These calculated values have been blurred a little, so none is exact

At the approximate HSE06 level, a pair made of an Y atom occupying an Al lattice site and an Y atom occupying an Al lattice site (Y_{Al}–Y_{Al}) in α-aluminum oxide (R-3c) shows a charge-state transition level (1+/0) referenced to the VBM of 0.73 eV.
According to approximate HSE06, a pair made of a F atom occupying an O lattice site and a F atom occupying an O lattice site (F_{O}–F_{O}) in zircon-type ZrSiO4 (remark: F_O–F_O(0) has rearranged away from the named sites; the host may rearrange around F_O–F_O(0)) has a charge-state transition level (2+/0) referenced to the VBM of 4.45 eV.